Estimates, from a fitted model

# ML-estimated thermal conductivity [W/(m K)]; ML-estimated Young modulus [GPa]; ML-estimated Debye temperature [kelvins]; ML-estimated enthalpy of formation [eV per atom]
ZnSbS 2.7 65 250 -0.46